ML estimates for known or invented materials (not calculations):

When 2L-Nb₂CuSe₄ is calculated with ML-r2SCAN+rVV10 (remark: this method failed a lab check), the W_sep is 0.402 J/m2.
We ran ML-r2SCAN+rVV10 on trigonal In₂Hf₂P₂Se₃S₉ (P3m1) and found that its predicted bandgap energy is 1.15 eV.
We ran ML-r2SCAN+rVV10 with HSE06 band edges on the tetragonal germanium dioxide (100)/orthorhombic yttrium fluoride (010) interface and found that its VBO (GeO₂ − YF₃) is 2.22 eV.
We ran ML-DFT-r2SCAN on a (011)-oriented surface of orthorhombic praseodymium metaphosphate (PrP₃O₉) (C222₁) (remark: 4f levels left out) and found that its VBM depth below vacuum is 7.15 eV.
When a (107)-oriented surface of tetragonal AlPd₂Mn₂ (I4/mmm) is calculated with ML-DFT-r2SCAN, the work function φ is 4.38 eV.
We ran ML-r2SCAN+rVV10 on monoclinic Y₁₀GeSb₅Te₂Se₂ (C2/m) and found that its unscreened plasma frequency is 3.52 eV.
When a vanadium disilicide/3C-SiC (110) Schottky contact is calculated with ML-r2SCAN with HSE06 band edges (remark: this method failed a lab check), the electron injection barrier is 0.51 eV.
We ran ML-r2SCAN+rVV10 on a cubic cobalt monosilicide (100)/tetragonal copper indium diselenide (110) stack (remark: this method failed a lab check) and found that its ideal work of separation is 1.26 J/m2.
When amorphous Zr51Ba28Au21 oxide is calculated with ML-r2SCAN+rVV10 (remark: a learned potential made the glass), the Young modulus is 72 GPa.
When diffusion of interstitial Rh in tetragonal Zn₂Rh₂LaB (P4/mmm) (path: the easiest) is calculated with ML-r2SCAN on a learned potential's paths, the migration barrier is 0.94 eV.
When non-crystalline Ta-Ti-Te-O (cation ratio Ta:Ti:Te = 57:23:20) is calculated with ML-DFT-r2SCAN (remark: a learned potential made the glass), the total dielectric constant (electronic + ionic) is 21.1.
We ran ML-DFT-r2SCAN on orthorhombic Ru₃PdSi₃ (Pnma) and found that its predicted bandgap energy is 0.00 eV.